A fitted model's guesses for real and hypothetical materials (not calculations):

| Formula | Functional | Remark | Work of separation (WoS) [J m-2] |
|---|---|---|---|
| silver(100) on a CuBS2(110) substrate | ML-r²SCAN+rVV10 | this method failed a lab check | 0.8 |